# Neural-network predictions for materials that may not exist

amorphous Mo41Hf30Y29 oxide by ML-r2SCAN with HSE06's shift (remark: a learned potential made the glass; this method failed a lab check) => estimated band gap energy by the Tauc method 4.07 eV
glassy Si0.84Al0.16OxNy (N/(N+O) = 0.63) by ML-r2SCAN with HSE06's shift (remark: a learned potential made the glass; this method failed a lab check) => estimated band gap energy by the Tauc method 5.00 eV
amorphous 33.6Al<sub>2</sub>O<sub>3</sub>·57.1TiO<sub>2</sub>·9.3In<sub>2</sub>O<sub>3</sub> by ML-r2SCAN with HSE06's shift (remark: a learned potential made the glass; this method failed a lab check) => estimated band gap energy by the Tauc method 4.24 eV
amorphous 97Nb<sub>2</sub>O<sub>5</sub>·3Ga<sub>2</sub>O<sub>3</sub> by ML-r2SCAN with HSE06's shift (remark: a learned potential made the glass; this method failed a lab check) => estimated band gap energy by the Tauc method 4.15 eV